Approximate values: calculated results with some random noise added.

For H(i) diffusion in ordered In0.5Ga0.5As (P-4m2, #115, ordered zinc-blende, q = +1), we find the approximate r²SCAN upper-bound estimate of the (0 0 1) in-plane migration energy barrier to be 0.77 eV.
In approximate r²SCAN, the 3D migration energy E_m (upper bound) associated with O migration by the interstitial mechanism in InGaAs2 (P-4m2, ordered zinc-blende, charge 0) is about 2.0 eV.
Density functional theory with approximate r²SCAN puts the upper-bound estimate of the (1 0 0) in-plane migration energy barrier for Ge(i) diffusion in disilicon dinitride oxide (Cmc21, #36, orthorhombic, q = 0) at about 3.58 eV.
The approximate r²SCAN functional places the upper-bound estimate of the (0 1 0) in-plane migration energy barrier for Ta migration by the vacancy mechanism in HfO2 (Pca21, polar orthorhombic, on Hf's site, paired with a vacancy of Hf, charge -3) at about 2.81 eV.
With approximate r²SCAN, the 3D migration energy E_m (upper bound) for As(i) diffusion in hafnium oxide (P21/c, #14, monoclinic, q = -1) is about 2.5 eV.
Within approximate r²SCAN, the 3D migration energy E_m (upper bound) for diffusion of oxygen-site chlorine via oxygen vacancies in beryllium oxide (P63mc, #186, wurtzite, q = +1) (remark: At the highest saddle the closed shell isn't the lowest electronic state) comes to 5.82 eV.
The approximate r²SCAN number for the 3D migration energy E_m (upper bound) of diffusion of aluminum-site hafnium via aluminum vacancies in alumina (R-3c, #167, corundum, q = -2) is about 2.68 eV.
Approximate r²SCAN | Y migration by the vacancy mechanism in TiO2 (I41/amd, anatase, on Ti's site, paired with a vacancy of Ti, charge -5) (remark: The guest and the vacancy have formal charges of one sign, so they may repel, and be kept together only by the definition) | 3D migration energy E_m (upper bound) | 2.14 eV
For Li(i) diffusion in gallium nitride (P63mc, #186, wurtzite, q = +1), we find the approximate r²SCAN 3D migration energy E_m (upper bound) to be about 1.8 eV.
Modelling diffusion of oxygen-site nitrogen via oxygen vacancies in hafnium oxide (Pca21, #29, polar orthorhombic, q = +1) with approximate r²SCAN, one finds that the 3D migration energy E_m (upper bound) is about 1.3 eV.
According to approximate r²SCAN, the 3D migration energy E_m (upper bound) for Br migration by the interstitial mechanism in HfO2 (Pca21, polar orthorhombic, charge +1) equals 2.4 eV.
Q: What is the approximate r²SCAN 3D migration energy E_m (upper bound) for Be migration by the interstitial mechanism in ZrO2 (P21/c, monoclinic, charge +2)? A: about 2.96 eV.
Property: 3D migration energy E_m (upper bound); system: diffusion of titanium-site strontium via titanium vacancies in titanium dioxide (I41/amd, #141, anatase, q = -6) (remark: The guest and the vacancy have formal charges of one sign, so they may repel, and be kept together only by the definition); approximate r²SCAN value: about 1.6 eV.
Our approximate r²SCAN estimate of the 3D migration energy E_m (upper bound) for He(i) diffusion in beryllium oxide (P63mc, #186, wurtzite, q = 0) is 1.8 eV.
At the approximate r²SCAN level, the upper-bound estimate of the (1 0 0) in-plane migration energy barrier for P(i) diffusion in disilicon dinitride oxide (Cmc21, #36, orthorhombic, q = +1) is 2.8 eV.
The 3D migration energy E_m (upper bound) that approximate r²SCAN assigns to diffusion of oxygen-site nitrogen via oxygen vacancies in lanthanum oxide (P-3m1, #164, hexagonal, q = -1) (remark: At the highest saddle the closed shell isn't the lowest electronic state) is 2.2 eV.
Within the approximate r²SCAN approximation, the 3D migration energy E_m (upper bound) for P(i) diffusion in tungsten diselenide (P63/mmc, #194, bulk 2H, q = +1) (remark: r2SCAN's barrier changed by +0.12 eV from the smaller supercell to the larger, so it may not be converged in the cell's size; At the lowest form or the saddle a carrier is only weakly bound, and spreads over much of the supercell) takes the value about 2.2 eV.
We consider Mn(i) diffusion in silicon carbide (P63mc, #186, 4H, q = +2, unpaired electrons: 5), for which the approximate r²SCAN 3D migration energy E_m (upper bound) is 2.9 eV.
